Machine-learning estimates, not calculations

ferroelectric orthorhombic HfO2, Ta_Hf-Co_i pair / ML-predicted HSE06 / binding energy of the -4 complex 0.89 eV
4H-SiC (P63mc), Ga on Si's site next to K on Si's site / ML-HSE06 / binding energy (positive if they attract) (Ga_Si(-1) + K_Si(-3) → Ga_Si–K_Si(-4)) -1.27 eV
wurtzite GaN, nearest-neighbor pair of interstitial Be and a missing Ga atom / surrogate HSE06 (remark: shallow levels aren't counted) / transition level below conduction band (0/-1) 1.68 eV
ZrO2 (P42/nmc), Pd migration by the interstitial mechanism, tetragonal, charge +2 / surrogate HSE06 / long-range migration barrier 2.25 eV